Provenance: each value below was estimated by a machine-learned model emulating the named method, and none was calculated or measured. Some random noise has been added.

The short answer is that the ML-r2SCAN+rVV10 film-substrate work of separation (including relaxation, with the impurity remaining on the surface where it is more stable) for the Cu(001)-on-VSi-ended V3Si(001) (A15 structure) interface carrying 0.38 ML of Si (remark: this method has passed no lab check, and failed one on pairs that react) is about 3.2 J/m2.
For the minimum segregation energy (interface minus semiconductor interior, at the most favourable site) for a single Ta interstitial where Er5Si3 meets Si(001) (remark: an idealized interface), the ML-r2SCAN value is -2.4 eV.
Applied to As occupying one Si site at an interface site in the WSi2/SiGe(001) stack (remark: an idealized interface), ML-r2SCAN gives the segregation energy as about -1.09 eV.
Here the segregation energy per dopant atom for interstitial Zn at the interface of SiGe(001) with an overlayer of Au (remark: an idealized interface) is given by ML-r2SCAN as -2.9 eV.
In ML-HSE06, the neutral-state binding energy associated with the nearest-neighbour pair of substitutional Al on the Si site and one S atom in an interstitial position in α-quartz SiO2 is 2.1 eV.
The separation energy per unit area (after relaxation, impurity kept on the side that minimizes the energy) for TiAl(101)/BeAl2O4(101) (olivine structure) with O impurities at 6.2e14 cm⁻² between film and substrate (remark: not checked against measurements), according to ML-r2SCAN, is 1.51 J/m².
